film of Mo8P5 on Si(001), with interfacial P by ML-r2SCAN with HSE06 band edges (remark: this method failed a lab check) → barrier height ΦBn 0.5 eV
ZnIn2Se4 (I-43d, #220), Se vacancy by ML-HSE (remark: further charges may be stable) → (0/-) acceptor level above the valence band 1.9 eV
77Al2O3·23Lu2O3 glass by ML-r2SCAN with HSE06's shift (remark: a learned potential made the glass; this method failed a lab check) → estimated Eg (Tauc) 5.6 eV
Dy2Ge6Se9 (P-31m) by ML-r2SCAN+rVV10 (remark: without LO-TO splitting) → highest phonon wavenumber at q = 0 (without LO–TO splitting) 211 cm^-1
BaS2(001) slab (C2/c, #15) by ML-r²SCAN → surface energy 0.4 J/m2
Pd(001)/Mo2N(001) (anti-anatase structure) interface by ML-r2SCAN+rVV10 (remark: this method failed a lab check) → interface separation energy 3.7 J/m2
Pd5In2Ga(101) slab (I4/mcm, #140) by ML-r²SCAN → surface energy 1.3 J/m2
IrW3(110) slab (Immm, #71) by ML-r²SCAN → surface energy 3.4 J/m2
SrHfN2 (I-42d, #122) by ML-r²SCAN → incompressibility 95 GPa
4H-SiC–amorphous Al0.7Zn0.3O1.89N0.21 interface by ML-r2SCAN with hybrid band edges (remark: a learned potential made the glass; this method failed a lab check) → electron injection barrier 0.4 eV
Zr5SnSe14 (P1, #1) by ML-r2SCAN+rVV10 → incompressibility 32 GPa
Ti8VBi2(001) slab (Immm, #71) by ML-r²SCAN → surface energy 1.3 J/m2
N in Ti at 700 K by ML-r²SCAN → grain boundary segregation free energy -0.1 eV
amorphous B62Mg38 oxide by ML-r2SCAN+rVV10 (remark: a learned potential made the glass) → Young's modulus (Y) 73 GPa
Li4Cu3N5 (P-6m2, #187) by ML-r²SCAN → intrinsic resistivity at 300 K 27 μΩ cm
double-layer CaBr2 by ML-r2SCAN+rVV10 (remark: this method failed a lab check) → separation energy per unit area 0.17 J/m2